Crystal & Symmetry & System & Theory & Remark & Result \\
\hline
Ga1 K1 Pt1 & F-43m, cubic & (111) face & ML-BEEF-vdW, on RPBE's structures & - & N adsorption energy (BEEF-vdW) 0.81 eV \\
junction between Cd0.8125Zn0.1875Se and GaSb0.875As0.125, (001) orientation, at the in-plane lattice constant of CdSe0.5Te0.5 & - & - & ML-HSE06+SOC & this method failed a lab check & conduction band offset ΔEc (positive if lower in Zn0.1875Cd0.8125Se) 0.25 eV \\
SnP2O6F2 & P-3 & - & ML-r2SCAN+rVV10 & - & predicted band-gap energy 5.16 eV \\
NbO(PO4) & P4/n & (100) surface, from the bulk band edges & ML-HSE & - & ionization potential (IP) 10.09 eV \\
junction between Al0.875Ga0.125As0.5625P0.4375 and Al0.9375Ga0.0625As0.375P0.625, (110) orientation, at the in-plane lattice constant of GaAs0.125P0.875 & - & - & ML-HSE06+SOC & this method failed a lab check & conduction band offset ΔEc (positive if lower in Al0.875Ga0.125As0.5625P0.4375) -0.04 eV \\
Cr1 H6 Si1 & P-1, triclinic & (10-1) face, from the bulk band edges & ML-HSE & - & ionization potential (IP) 5.47 eV \\
Co1 Si5 Y3 & Pmmn, orthorhombic & - & ML-HSE & - & predicted band-gap energy 0.00 eV \\
orthorhombic Nb5B6(010) on top of orthorhombic LaGaO3(100) & - & - & ML-r2SCAN+rVV10 & this method failed a lab check & ideal work of separation 2.68 J/m^2 \\
film of hexagonal BN(0001) on t-ZrO2(001) & - & - & ML-r2SCAN+rVV10 with HSE06 band edges & - & valence band offset ΔEv (positive if lower in ZrO2) 2.38 eV \\
amorphous Sb81Mg19 oxynitride with 37% N & - & - & ML-HSE & a learned potential made the glass & predicted gap with tail states 2.58 eV \\
crystalline Zn3Nb/a-Al2O3 & - & - & ML-r²SCAN & a learned potential made the glass & work of adhesion Wad for rigid separation 1.75 J/m^2 \\
single-layer GaS supported on Mo(111) & - & - & ML-r2SCAN+rVV10 with HSE06 band edges & this method failed a lab check & electron Schottky barrier 1.00 eV \\